crystal & space group & case & method & result \\
\hline
InO(OH) (indium oxyhydroxide) & I4/mmm, #139 & - & ML-r2SCAN+U+rVV10 & cell volume per atom 10.3 Å^3/atom \\
SbCr4Rh & F-43m, #216 & - & ML-r²SCAN & density of states at the Fermi level with spin-orbit coupling 0.618 per eV per atom \\
Cu2AuIn4 & R-3m, #166 & - & ML-r²SCAN & largest intraband plasma frequency 8.01 eV \\
MgIrCuAl5 & Imm2, #44 & - & ML-r²SCAN & ε2 at 1 eV excluding the intraband (Drude) term 44.1 \\
SrBeSe2 & I-42d, #122 & absolute temperature 300 K & ML-r²SCAN & median phonon group velocity (heat-carrying modes) 1.95 km s⁻¹ \\
Pd5AlS & P4/mmm, #123 & - & ML-r²SCAN & elastic constant C12 147 GPa \\
cubic Rb2O(110) covered by tetragonal TiAlN2(001) [rock salt (100)] & - & - & ML-r2SCAN+rVV10 & interfacial dipole 1.95 eV \\
stibiotantalite (TaSbO4) & - & - & ML-r²SCAN & largest squared electromechanical coupling coefficient for thickness vibration 14.62 % \\
Y2SnSe4 & Fd-3m, #227 & absolute temperature 300 K & ML-r2SCAN+rVV10 & phononic thermal diffusivity 1.21 mm²/s \\
SrMg2Si2 & Fddd, #70 & - & ML-r²SCAN & ε2 at 1.5 eV excluding the intraband (Drude) term 10.4 \\
YRhBi & P2_12_12, #18 & - & ML-r²SCAN & reflection dip wavelength λ_dip 560 nm \\
Ca6Sc4In6P11Ru3 & Cm, #8 & - & ML-r²SCAN & smallest intraband plasma frequency 0.66 eV \\